1. Sr4Ag2Bi2Te9S7 (Amm2, no. 38): ML-DFT-HSE06 predicted energy gap 0.10 eV
2. Pd(111) on ZrC(001) (rock salt structure): ML-r2SCAN+rVV10 (remark: this method failed a lab check) W_sep 3.24 J/m²
3. Li2SrS2 (P-3m1, no. 164), Y replacing Sr: ML-DD-RSH-CAM (remark: further charges may be stable) (0/+) level relative to the valence band maximum 4.47 eV
4. BaRuIn5 (P4/mmm, no. 123): ML-DFT-r2SCAN ΔHf -0.28 eV per atom
5. S78Si13Se9 glass: ML-r2SCAN+D3 (remark: a learned potential made the glass) predicted bandgap without tail states 2.44 eV
6. K3SiPo3 (C2/c, no. 15), H interstitial: an ML model of the study of a defect (r2SCAN+rVV10, against HSE06's band edges) (remark: further charges may be stable) E_f(defect) at EF = (EV + EC)/2 for the most favorable chemical potentials 1.61 eV
7. Al0.4375Ga0.5625As/In0.0625Al0.9375P0.6875Sb0.3125 on Ge(110): ML-HSE06 with spin–orbit coupling (remark: this method failed a lab check) CBM of In0.0625Al0.9375P0.6875Sb0.3125 relative to Al0.4375Ga0.5625As -0.42 eV
8. Al0.5Ga0.5As0.75P0.25–In0.25Ga0.75As heterointerface, (001) orientation, at the in-plane lattice constant of In0.375Ga0.625P: ML-HSE06 with spin–orbit coupling (remark: this method failed a lab check) VBM of Al0.5Ga0.5As0.75P0.25 relative to In0.25Ga0.75As -0.53 eV